Neural-network predictions for possibly hypothetical materials (not calculations):

[ML-hybrid DFT (HSE06)] Li3SmP2S8 (P21/c) (remark: 4f levels left out): predicted E_g = 3.29 eV
[ML-r²SCAN, quasi-harmonic to first order] NaGeO(PO4) (#15): r²SCAN orientation-averaged coefficient of linear thermal expansion at 300 K = 9.6 10⁻⁶/K
[ML-r²SCAN+rVV10] bilayer MgTiSe3 (remark: this method failed a lab check): work of adhesion (W_ad) = 0.308 J m⁻²
[ML-DFT (r2SCAN)] aluminum silicon lanthanum oxynitride glass (Si/(Al+Si+La) = 0.27, La/(Al+Si+La) = 0.15, N/(N+O) = 0.26) (remark: a learned potential made the glass): ε_s = 11.0
[ML-HSEsol] TiV4O12 (#198): high-frequency dielectric constant = 4.33
[ML-HSE06 + SOC] CdS0.125Se0.875/CdSe on GaSb(110) (remark: this method failed a lab check): valence band step from the second layer to the first layer = -0.04 eV
[ML-DFT (r2SCAN)] Er2Ga3N5 (#29): formation enthalpy = -1.11 eV/atom
[ML-HSE06 + SOC] In0.6875Al0.1875Ga0.125P–In0.25Al0.75As0.25Sb0.75 heterointerface on a (001) InP substrate (remark: this method failed a lab check): conduction band step from the first layer to the second layer = 0.36 eV
[ML-hybrid DFT (HSE06)] Al4CO4 (#36), P incorporated on the O sublattice (PO) (remark: further charges may be stable): donor level (+/0) above E_v = 1.74 eV
[ML-DFT (r2SCAN)] silicon yttrium oxynitride glass (Y/(Si+Y) = 0.36, N/(N+O) = 0.82) (remark: a learned potential made the glass): ε_s = 13.6
[ML-r²SCAN with HSE06 band edges] FeB4/In2AsP(001) Schottky contact (remark: this method failed a lab check): electron injection barrier = -0.06 eV
[ML-r²SCAN+rVV10] I4/mcm Ni2B(110) on P4/ncc Sr3SiO5(100) (remark: this method failed a lab check): ideal work of separation (W_sep) = 1.42 J m⁻²